crystal & symmetry & system & theory & remark & result \\
\hline
Co₃Bi–ZrO₂ interface, with 7 O/nm² at the interface & - & - & ML-DFT-r2SCAN & a learned potential made the glass & work of separation W_sep without relaxation 1.86 J m-2 \\
(100) SrBi₂O₄ surface & C2/m & from the bulk band edges & ML-r2SCAN+rVV10 & - & ionization potential (IP) 4.79 eV \\
(101̄0) Nb₅CdBi₃ surface & P6₃/mcm & - & an ML model of the study of adsorption in HSE06+D4 (starting from r2SCAN's structures) & - & HSE06-D4 Ead of Cl -2.42 eV \\
Sc3Ni7Pt5 & Im-3m & - & ML-DFT-r2SCAN & - & incompressibility 188 GPa \\
K6TaNb5O18 & Pm & - & ML-DFT-r2SCAN & - & estimated electronic band gap 2.37 eV \\
Sr₂Y₂Sc₂Ti₂Al₂O₁₅ & P1̄ & - & ML-DFT-r2SCAN & - & ΔHf -3.57 eV/atom \\
amorphous Sb62Sn26Si12 oxide & - & - & ML-r2SCAN+rVV10 & a learned potential made the glass & density 5.54 g/cm3 \\
melt-quenched amorphous Y₀.₈₉Sr₀.₁₁OxNy (N/(N+O) = 0.27) & - & - & an ML model of a learned potential & - & density 4.71 g/cm3 \\